# Values estimated by a neural network for possibly hypothetical materials (not first-principles results)

## BaMgSiO4 in Pmc2_1, No. 26
ML-r2SCAN results
remark: without LO-TO splitting
highest-frequency Γ mode without LO–TO splitting: 997 1/cm

## Ga2Al4O9 in P-3c1, No. 165
ML-r2SCAN results
electronic part of the relative permittivity (ε_el): 3.39

## Cs3Bi(AsO4)2 in P-3m1, No. 164
ML-r2SCAN results
electron effective mass m*: 0.47 m_e

## BeTa3Te4 in P1, No. 1
ML-r2SCAN results
heat of formation: -0.34 eV/atom